Estimates, from a fitted model

Columns: ML-estimated bulk modulus K [GPa]; ML-estimated volume per atom [Å³]
BTe: 37.9, 21.2
Sm0.25La0.75AlO3: 187, 10.97
C1 F1 O3 Pr1: 103, 12.18
Ho1 Mn1: 57, 21.8
Fe1.32Mg0.68SiO4: 140, 10.44
Ti0.06Nb0.94: 171, 18.01
Fe1 H6 O6 Si1: 68, 8.06
Pb1 V1 Zn2: 80, 17.38
SbTaTi2O8: 134, 11.90
FeH2Se0.5S0.5O5: 52, 10.38
Mg0.36Fe0.64O: 154, 9.89
Ge1 Mn2 Tl1 (P6_3/mmc): 56, 17.84
C1 O2 Zn1: 55, 12.63
Sb1.9Ta0.1Te3: 35.0, 31.7
Nb2P3: 175, 16.05
Sc0.71Zr0.3F3.29: 71, 14.93
CaCdPdO4: 143, 12.34
H2 Mn1: 73, 7.64
Cr2 Dy2 Mn2 O11: 124, 11.93
Ba2 Ca1 O2 S2 Sr2 (I4/mmm): 54, 25.1
Hg2 S2 Se6 Zr3: 55, 24.5
Ta2CuC: 221, 13.50
Ni2.5V0.5O4: 170, 9.99
Na2 O4 Ta1: 66, 13.53